Estimated by a model fitted to DFT

## TbMg (100) grown on BeO (10-10)
surrogate r2SCAN+rVV10 results
remark: this method failed a lab check: work of separation
ideal work of separation: 1.41 J m-2

## P-6m2 WN(10-10) on P4/mmm MnIr(101)
surrogate r2SCAN+rVV10 results
ideal work of separation: 3.02 J m-2

## Ir3Ge7 (100) grown on V3B4 (001)
surrogate r2SCAN+rVV10 results
ideal work of separation: 3.7 J m-2

## SnO (001) grown on CaCN2 (01-12)
surrogate r2SCAN+rVV10 results
ideal work of separation: 0.29 J m-2